Formula; Symmetry; Case; Functional; Frequency below which heat is carried (50%) [cm-1]
La3ScCu2Se8; P1; at 300 K; ML-r²SCAN+rVV10; 30.5
NaDy₂GaSe₄; Cmcm; at 300 K; ML-r²SCAN+rVV10; 36.0
Tl2Nb6BiCl18; R-3; at 300 K; ML-r²SCAN+U; 31.8
ordered BaTe₀.₅S₀.₅; Pmmn; at 300 K; ML-r²SCAN+rVV10; 41.2
K₂Nb₆VCl₁₈; R-3; at 300 K; ML-r²SCAN+U; 30.1
ordered Rb₀.₅Na₀.₅GdS₂; P1; at 300 K; ML-DFT-r2SCAN; 38.9
GaF4; C2/c; at 300 K; ML-r²SCAN+U+rVV10; 53.9
Ca₄BiAsTe; I4mm; at 300 K; ML-DFT-r2SCAN; 34.1
LaF3; R-3c; at 300 K; ML-DFT-r2SCAN; 56.7
Y₇AlAs₈; F-43m; at 300 K; ML-DFT-r2SCAN; 55.9
MgGa2TiN4; P1; at 300 K; ML-DFT-r2SCAN; 83.4
HgAs₄O₇; Pmn2₁; at 300 K; ML-DFT-r2SCAN; 49.2
Li₁₃InBiS₃O₁₅; P-1; at 300 K; ML-DFT-r2SCAN; 48.1
Tb3Ag3Sb4; I-43d; at 300 K; ML-DFT-r2SCAN; 27.4
CaGa3CuSbSe5; C2; at 300 K; ML-DFT-r2SCAN; 31.5
GaBi2AsPb2Br2O8; P21; at 300 K; ML-DFT-r2SCAN; 25.9
Sr₆Mg₇F₂₆; Immm; at 300 K; ML-DFT-r2SCAN; 64.1
rubidium metatitanate; Cmce; at 300 K; ML-DFT-r2SCAN; 45.4
Mg₆TlZnAgS₉; P2₁; at 300 K; ML-DFT-r2SCAN; 37.4
FrNiAsO₄; R-3; at 300 K; ML-r²SCAN+U+rVV10; 41.3
ordered KTe₀.₅S₁.₅; Pnma; at 300 K; ML-r²SCAN+rVV10; 31.3
Zn₄O₃S; Pmn2₁; at 300 K; ML-DFT-r2SCAN; 55.3
Sr₃La₄O₉; Cc; at 300 K; ML-DFT-r2SCAN; 41.8
BaNd₂ZnO₅; I4/mcm; at 300 K; ML-DFT-r2SCAN; 55.1
K2ZnSiTe4; Fddd; at 300 K; ML-r²SCAN+rVV10; 27.1
K₃MgBiCN₂; P1; at 300 K; ML-DFT-r2SCAN; 36.0
Ca₂Sc₂Ni₇O₁₂; P-3m1; at 300 K; ML-r²SCAN+U; 82.7
SeSiTe; R-3m; at 300 K; ML-r²SCAN+rVV10; 46.7
CaHgPdPbF₈; I4/mcm; at 300 K; ML-DFT-r2SCAN; 36.2
SrLa₄O₇; C2/c; at 300 K; ML-DFT-r2SCAN; 45.8
Na₃AsSe₃; P2₁3; at 300 K; ML-DFT-r2SCAN; 25.3
Na12Sn2PbO12; P-1; at 300 K; ML-DFT-r2SCAN; 48.9